All values below are estimates from a machine-learned model of what the named method would give, not calculations or measurements. Some random noise has been added.

The ML-r2SCAN number for the segregation energy per atom (most stable interface position minus a position inside the semiconductor) of an interface between tin and silicon (110) containing one sulfur atom in place of a host Si atom (remark: an idealized interface) is -1.7 eV.
The table lists the ML-HSE06 binding energy (positive if they attract) (between neutral defects) for the complex formed by a nitrogen atom occupying an oxygen lattice site and a bromine atom occupying an oxygen lattice site in tetragonal STO (I4/mcm) as about 2.5 eV.
Density functional theory with ML-r2SCAN puts the interfacial work of separation (both surfaces relaxed, impurity retained by the one that binds it more strongly) for the ruthenium (0001)/B-terminated vanadium diboride (0001) boundary decorated with oxygen at 0.56 monolayer coverage (remark: not checked against measurements) at about 0.81 J/m2.
Property: association energy (positive = bound) for neutral pair from neutral constituents; system: the vacancy–Ni complex (V$_\text{O}$–Ni$_\text{Sc}$) in C-type scandium oxide; ML-HSE06 value: about 1.99 eV.
Question: For the interface between iridium (001) and baddeleyite-type zirconia (-111) containing nitrogen at 6.8 atoms per nm² (remark: not checked against measurements), what is the separation energy per unit area (after relaxation, impurity kept on the side that minimizes the energy) in ML-r2SCAN? Answer: about 0.6 J/m2.
The ML-HSE06 overall cluster binding energy (all species neutral, positive when more stable than the fully separated parts) for a vacancy decorated with two Te and one N on adjacent substitutional sites in diamond-cubic Ge is 6.57 eV.
Our ML-r2SCAN estimate of the interfacial segregation energy for an interstitial oxygen atom at the interface of B$_{0.9}$Hf$_{0.1}$O$_{1.55}$ on silicon (100) (remark: an idealized interface; a learned potential made the glass) is -0.9 eV.
The ML-r2SCAN prediction for the relaxed work of separation (impurity left on the energetically preferred surface) of bismuth (0001) in contact with cobalt disilicide (110) across an interface containing chromium at 9.2 atoms per nm² (remark: not checked against measurements) is 1.29 J/m2.
With ML-r2SCAN, the interfacial work of separation (both surfaces relaxed, impurity retained by the one that binds it more strongly) for aluminum (111) in contact with ε-TaN-type tantalum nitride (11-20) across an interface containing 5.4e14 fluorine atoms per square centimetre (remark: not checked against measurements) is 1.31 J/m2.
If ML-HSE06 is used for the complex formed when interstitial iron joins a single P3V defect in silicon, the resulting interstitial detachment energy (cost of moving the added interstitial far from the cluster, all species neutral) is 3.35 eV.
The value we adopt for the ML-r2SCAN work of separation (relaxed, with the impurity staying on whichever surface gives the lower energy) of an overlayer of cobalt (0001) on titanium nitride (110) with 3.2 atoms of boron per square nanometre at the buried interface (remark: not checked against measurements) is 4.1 J/m2.
